Machine-learning estimates, not calculations

## orthorhombic CaAg(001)/rhombohedral LaCuO$_3$(01-12) interface
ML-r2SCAN+rVV10 results
work of interfacial separation: 4.21 J m⁻²

## cubic BaSnO$_3$(110)/tetragonal CdGeAs$_2$(110) interface
ML-r2SCAN+rVV10 results
work of interfacial separation: 1.28 J m⁻²